Estimates for ideal, clean interfaces

ML-estimated r²SCAN+rVV10 predicts that MoSe2(0001) [P63/mmc] with a CuTe(001) [Pmmn] overlayer (remark: this method failed a lab check: work of separation) has a W_sep of 0.29 J m⁻².
ML-estimated r²SCAN+rVV10 gives MgSiN2(120) [Pna21] with a CdAs2O6(10-11) [P-31m] overlayer a W_sep of 1.89 J m⁻².